Estimated by a model fitted to DFT

At the ML-r2SCAN+rVV10 level, Fm-3m BaO(100) on Fm-3m SrF2(110) shows an interface separation energy of 0.92 J/m^2.
According to ML-r2SCAN+rVV10, a CoAl (110)/Zr3AlN (010) stack has an interface separation energy of 4 J/m^2.
At the ML-r2SCAN+rVV10 level, Im-3m Na(110) on R-3m PtCoO2(01-12) shows an interface separation energy of 1.5 J/m^2.
At the ML-r2SCAN+rVV10 level, a SrCN2 (01-12)/SnO2 (110) stack shows an interface separation energy of 1.11 J/m^2.